Machine-learning estimates, not calculations

{"compound": "ZrRu (111) on AlB2-type YSi2 (10-10)", "method": "surrogate r2SCAN+rVV10", "ideal work of separation (W_sep) [J/m^2]": 4.56}
{"compound": "Zr (0001) deposited on KBr (110)", "method": "surrogate r2SCAN+rVV10", "remark": "this method failed a lab check: a work of adhesion's change between two substrates", "separation work [J/m^2]": 0.73}
{"compound": "Fm-3m LaBi(100) on Fd-3m LaRh2(111)", "method": "surrogate r2SCAN+rVV10", "ideal work of separation (W_sep) [J/m^2]": 1.62}
{"compound": "Fm-3m MgS(100) on Fdd2 Sr3As4(110)", "method": "surrogate r2SCAN+rVV10", "ideal work of separation (W_sep) [J/m^2]": 0.43}
{"compound": "YH2 (110) on MoC (11-20)", "method": "surrogate r2SCAN+rVV10", "ideal work of separation (W_sep) [J/m^2]": 3.4}
{"compound": "NiSb (10-10) on Pt2Ge (11-21)", "method": "surrogate r2SCAN+rVV10", "ideal work of separation (W_sep) [J/m^2]": 1.8}
{"compound": "KSmS2 (10-14) on SnO (001)", "method": "surrogate r2SCAN+rVV10", "ideal work of separation (W_sep) [J/m^2]": 0.3}
{"compound": "Ga2Te5 (100) on AgScSe2 (10-10)", "method": "surrogate r2SCAN+rVV10", "ideal work of separation (W_sep) [J/m^2]": 0.29}
{"compound": "W2B (001) on LiF (100)", "method": "surrogate r2SCAN+rVV10", "remark": "this method failed a lab check: work of separation", "ideal work of separation (W_sep) [J/m^2]": 0.68}
{"compound": "PaAs2 (001) on BaZnOS (010)", "method": "surrogate r2SCAN+rVV10", "remark": "this method failed a lab check: work of separation", "ideal work of separation (W_sep) [J/m^2]": 0.78}
{"compound": "cubic GeTe (100) on Sb2AsS2 (20-1)", "method": "surrogate r2SCAN+rVV10", "ideal work of separation (W_sep) [J/m^2]": 0.4}
{"compound": "I41/amd Sn(100) on Pm-3m SrHg(111)", "method": "surrogate r2SCAN+rVV10", "ideal work of separation (W_sep) [J/m^2]": 1.38}
{"compound": "Sc (0001) deposited on Pb-terminated PbTiO3 (100)", "method": "surrogate r2SCAN+rVV10", "remark": "this method failed a lab check: a work of adhesion's change between two substrates", "separation work [J/m^2]": 1.9}
{"compound": "Pm-3m Ca3PN(100) on P4/nmm BaHCl(001)", "method": "surrogate r2SCAN+rVV10", "ideal work of separation (W_sep) [J/m^2]": 0.48}
{"compound": "F-43m GaAs(111)B on P-3m1 MgBe2N2(0001)", "method": "surrogate r2SCAN+rVV10", "ideal work of separation (W_sep) [J/m^2]": 0.63}
{"compound": "Fddd TiSi2(001) on R-3m RbLuSe2(10-14)", "method": "surrogate r2SCAN+rVV10", "remark": "this method failed a lab check: work of separation", "ideal work of separation (W_sep) [J/m^2]": 0.91}
{"compound": "Fd-3m TiW(111) [bcc (111)] on P-3m1 CaCd2Sb2(0001)", "method": "surrogate r2SCAN+rVV10", "remark": "this method failed a lab check: work of separation", "ideal work of separation (W_sep) [J/m^2]": 2.61}
{"compound": "I41md TaP(101) on I-42d MgGeP2(001)", "method": "surrogate r2SCAN+rVV10", "remark": "this method failed a lab check: work of separation", "ideal work of separation (W_sep) [J/m^2]": 2.7}
{"compound": "P-3m1 TiS2(0001) on P-3m1 CaI2(0001)", "method": "surrogate r2SCAN+rVV10", "ideal work of separation (W_sep) [J/m^2]": 0.22}
{"compound": "ScGe (111) on tetragonal GeO2 (110)", "method": "surrogate r2SCAN+rVV10", "remark": "this method failed a lab check: work of separation", "ideal work of separation (W_sep) [J/m^2]": 1.3}
{"compound": "Pd13Te3 (100) on Na (100)", "method": "surrogate r2SCAN+rVV10", "ideal work of separation (W_sep) [J/m^2]": 1.72}
{"compound": "W2C (111) on MgPd (110)", "method": "surrogate r2SCAN+rVV10", "ideal work of separation (W_sep) [J/m^2]": 3.05}
{"compound": "YPd3 (110) on LiGa (100)", "method": "surrogate r2SCAN+rVV10", "ideal work of separation (W_sep) [J/m^2]": 2.9}
{"compound": "Rb2Se (111) on SnSe2 (0001)", "method": "surrogate r2SCAN+rVV10", "ideal work of separation (W_sep) [J/m^2]": 0.24}